Estimates from a network trained on simulations for possibly hypothetical materials (not calculations).

[ML-r2SCAN+U] FrMgV₂Sb₄O₁₄ (C2, no. 5): predicted band-gap energy = 0.58 eV
[ML-r2SCAN with HSE06 band edges] Pt₃Sn deposited on 3C-SiC (100) (remark: this method failed a lab check): Schottky barrier to the conduction band = 0.73 eV